Surrogate-model predictions

We ran surrogate HSE06 on a nearest-neighbor pair of Si in place of one Hf atom and Mo substituting for Hf in polar orthorhombic HfO2 (remark: shallow levels aren't counted) and found that its -3/-4 level relative to the VBM is 5.4 eV. When substitutional Ti on the Zr site and Ta substituting for Zr side by side in monoclinic ZrO2 is calculated with surrogate HSE06 (remark: shallow levels aren't counted), the E(0/-1) − E_VBM is 4.75 eV. We ran estimated HSE06 on interstitial Co beside B substituting for Si in 4H-SiC (remark: shallow levels aren't counted) and found that its energy of the 0/-1 transition above the valence band top is 3.05 eV.